Ni(111) on a MnP-type PtSi(210) substrate | ML-r2SCAN+rVV10 (remark: this method failed a lab check) | work of separation (WoS): 3.28 J/m²
Rh(111) on a δ-MoN-type MoN(0001) substrate | ML-r2SCAN+rVV10 (remark: this method failed a lab check) | work of separation (WoS): 3.51 J/m²
CuZn(110) on a ruthenium diboride-type OsB2(210) substrate | ML-r2SCAN+rVV10 (remark: this method failed a lab check) | work of separation (WoS): 2.84 J/m²
Sn(100) on a TiSi2(001) (C49 type) substrate | ML-r2SCAN+rVV10 (remark: this method failed a lab check) | work of separation (WoS): 1.51 J/m²
Pt(001) on a Nb-ended 211 MAX-type Nb2AlC(0001) substrate | ML-r2SCAN+rVV10 (remark: this method failed a lab check) | work of separation (WoS): 6.30 J/m²
Be(0001) on a rock salt-type NaF(001) substrate | ML-r2SCAN+rVV10 (remark: this method failed a lab check) | work of separation (WoS): 0.24 J/m²
RuAl(110) on a Ta-ended aluminium diboride-type TaB2(0001) substrate | ML-r2SCAN+rVV10 (remark: this method failed a lab check) | work of separation (WoS): 5.38 J/m²
RuAl(110) on a rock salt-type NbN(110) substrate | ML-r2SCAN+rVV10 (remark: this method failed a lab check) | work of separation (WoS): 3.72 J/m²
Pt(111) on a fluorite-type CaF2(111) substrate | ML-r2SCAN+rVV10 (remark: this method failed a lab check) | work of separation (WoS): 0.50 J/m²
Pt(111) on ThO2(111) (fluorite structure) | ML-r2SCAN+rVV10 (remark: this method failed a lab check) | work of separation (WoS): 1.32 J/m²
Hf(0001) on ReO3(110) (rhenium trioxide structure) | ML-r2SCAN+rVV10 (remark: this method failed a lab check) | work of separation (WoS): 5.01 J/m²
Ir(111) on an anti-rutile-type Ti2N(110) substrate | ML-r2SCAN+rVV10 (remark: this method failed a lab check) | work of separation (WoS): 4.62 J/m²
Cu(111) on MgSiN2(100) (β-NaFeO2 structure) | ML-r2SCAN+rVV10 (remark: this method failed a lab check) | work of separation (WoS): 1.88 J/m²
Pb(001) on W5Si3(101) (W5Si3 structure) | ML-r2SCAN+rVV10 (remark: this method failed a lab check) | work of separation (WoS): 1.76 J/m²
Mo(110) on a caesium chloride-type RuSi(110) substrate | ML-r2SCAN+rVV10 (remark: this method failed a lab check) | work of separation (WoS): 4.64 J/m²
Cr(110) on a X2 oxyorthosilicate-type Y2SiO5(001) substrate | ML-r2SCAN+rVV10 (remark: this method failed a lab check) | work of separation (WoS): 1.42 J/m²